{"compound": "Co2NbScSb2(010) surface", "space_group": "Pmn21", "system": "from the bulk band edges", "method": "ML-r2SCAN", "ionisation energy [eV]": 4.10}
{"compound": "calcium orthostannate(100) surface", "space_group": "I4/mmm", "system": "from the bulk band edges", "method": "ML-HSE06", "ionisation energy [eV]": 5.98}
{"compound": "GdY3O6", "space_group": "Ia-3", "system": "(111) surface, from the bulk band edges", "method": "ML-HSE06", "ionisation energy [eV]": 6.75}
{"compound": "CrZrO4(100) surface", "space_group": "C2/m", "system": "from the bulk band edges", "method": "ML-r2SCAN", "ionisation energy [eV]": 7.00}
{"compound": "Cu2TaNa2S2O9(11-1) surface", "space_group": "C2", "system": "from the bulk band edges", "method": "ML-r2SCAN+U", "ionisation energy [eV]": 5.45}
{"compound": "V2SnPbO8(110) surface", "space_group": "C2/m", "system": "from the bulk band edges", "method": "ML-r2SCAN", "ionisation energy [eV]": 8.19}
{"compound": "Rb2MnSe2", "space_group": "Ibam", "system": "(110) surface, from the bulk band edges", "method": "ML-HSE06", "ionisation energy [eV]": 3.07}
{"compound": "AgC2N3", "space_group": "Pnma", "system": "(102) surface, from the bulk band edges", "method": "ML-r2SCAN", "ionisation energy [eV]": 6.36}
{"compound": "CoTlF6(001) surface", "space_group": "P-1", "system": "from the bulk band edges", "method": "ML-r2SCAN+U+rVV10", "ionisation energy [eV]": 10.23}
{"compound": "SnIn2Tl4TeSe7(010) surface", "space_group": "Pnc2", "system": "from the bulk band edges", "method": "ML-HSE06", "ionisation energy [eV]": 4.65}
{"compound": "gallium molybdate(111) surface", "space_group": "Pbcn", "system": "from the bulk band edges", "method": "ML-HSE06", "ionisation energy [eV]": 9.59}
{"compound": "zinc silicon nitride(010) surface", "space_group": "Pna21", "system": "from the bulk band edges", "method": "ML-HSE06", "ionisation energy [eV]": 7.10}